Surrogate-model predictions

According to estimated HSE06, N-site Se with an adjacent N vacancy in charge state 0 in AlN (P63mc) (wurtzite) has a diffusion barrier of 5.33 eV.
At the ML-HSE06 level, a nearest-neighbor pair of an extra, interstitial beryllium atom and a Se_Si substitution in diamond cubic Si (Fd-3m) shows a binding energy when E_F lies at the conduction band's bottom of 0.87 eV.
At the estimated HSE06 level, the Hf_Si-In_Zr pair in ZrSiO4 (I41/amd) shows a complex binding energy for total charge +1 of 0.36 eV.
At the estimated HSE06 level, Sb in place of one Zr atom next to Se replacing an O atom in monoclinic ZrO2 (remark: shallow levels aren't counted) shows a ε(+5/+3) referenced to the valence band edge of 0.65 eV.
At the surrogate r2SCAN level, vanadium migration by the interstitial mechanism in HfSiO4 (I41/amd) (zircon-type, charge 0) shows a migration barrier of 0.84 eV.
At the ML-predicted HSE06 level, a complex of N occupying one O site and the Sn_Hf substitutional defect at nearest-neighbour separation in monoclinic HfO2 (P21/c) shows a pair binding energy for a Fermi level at the host's own trapped hole's level of 0.23 eV.
At the surrogate HSE06 level, a Sb_Sn substitution next to a C_i interstitial in tetragonal rutile SnO2 (remark: shallow levels aren't counted) shows a (+3/+1) level measured from the valence band maximum of 2.16 eV.
At the surrogate HSE06 level, a Li atom occupying a Ga site next to interstitial F in β-Ga2O3 (C2/m) shows a binding energy (positive if they attract) (Li_Ga(-2) + F_i(-1) → Li_Ga–F_i(-3)) of -0.35 eV.
According to estimated HSE06, substitutional Cl on the O site immediately neighbouring the Na-on-Sc substitution in cubic Sc2O3 (Ia-3) (remark: shallow levels aren't counted) has a +1/-1 level relative to the VBM of 1.13 eV.
According to ML-estimated HSE06, the nearest-neighbour configuration of the Fe-on-La substitution and the N-on-O substitution in hexagonal La2O3 has a pair binding energy (Fe_La(-1) + N_O(-1) → Fe_La–N_O(-2)) of 0.27 eV.
At the ML-predicted HSE06 level, As on B's site next to In on B's site in cubic BAs shows a complex binding energy with E_F at the conduction band's bottom of 0 eV.
According to estimated HSE06, In in interstitial configuration [+1] in 3C-SiC has an activation energy for migration of 2.5 eV.